Estimates, from a fitted model

# ML-estimated thermal conductivity [W/(m K)]; ML-estimated Debye temperature [K]
HoInSb, 16.3 203
Pb0.24Sn0.76S, 0.62 210
CeS4P12, 3.30 313
La2ZnO4, 2.71 381
MnRuF6, 2.49 272
LaAsSe3, 0.75 213
LiIn5Te8, 1.22 160
As2TeO7 [P-1], 2.75 326
CsPr2Ag3Se5, 0.52 191
BeZnGe3S8, 1.85 308
Ba2NBr0.9Cl0.1, 1.09 186
Nb2As3F19, 0.97 199
Ca2.958Mn0.0006Mg0.0024Fe0.099Al1.94Si3O12, 7.2 824
Tl0.94Ag0.06FeS2, 2.04 187
AuP2, 2.69 284
CsAsCO, 1.34 138
AgCd2GaO4, 4.05 243
YMg2Bi2, 3.63 228
Cd0.03Zn0.97Te, 7.5 223
KNiSb, 14.4 196
CsY(WO4)2, 2.52 299
CrAs2 [Pnnm], 6.6 432
ErSbPd, 2.68 268
Fe4La0.08Nd0.92O12Sc3, 4.24 564